Estimated by a model fitted to DFT

ML-estimated HSE06 run on monoclinic gallium sesquioxide, Ni–Mg complex (Ni_i–Mg_Ga) finished: complex binding energy (positive means attraction) for neutral pair from neutral constituents = 3.2 eV
ML-predicted r2SCAN run on Sc2O3 [Ia-3], Se migration by the vacancy mechanism, bixbyite, on O's site, paired with a vacancy of O, charge +2 finished: migration barrier = 2.13 eV
ML-estimated HSE06 run on 3C-carborundum [F-43m, cubic], Pd–C complex (PdC–CSi) finished: complex binding energy (positive means attraction) for (C_Si–Pd_C)^0 from C_Si^0 + Pd_C^0 = 2.35 eV
ML-estimated HSE06 run on monoclinic hafnium(IV) oxide, N–Be complex (NO–BeHf) finished: complex binding energy (positive means attraction) for (Be_Hf–N_O)^5+ from Be_Hf^+ + N_O^4+ = 3.62 eV
ML-HSE06 run on monoclinic ZrO2 [P21/c], interstitial C next to interstitial H finished: complex binding energy (positive means attraction) for Fermi level in the middle of the gap = -0.15 eV
ML-estimated r2SCAN run on HfSiO4 [I41/amd], Se migration by the interstitial mechanism, zircon-type, charge +2 finished: migration barrier = 1.12 eV
estimated r2SCAN run on hexagonal moly disulfide [P63/mmc, hexagonal], Cl hopping between interstitial positions, bulk 2H, q=-1 finished: migration barrier = 0.83 eV
estimated HSE06 run on rutile GeO2 [P42/mnm], Ca on Ge's site next to La on Ge's site finished: complex binding energy (positive means attraction) for (Ca_Ge–La_Ge)^- from Ca_Ge^0 + La_Ge^- = 1.06 eV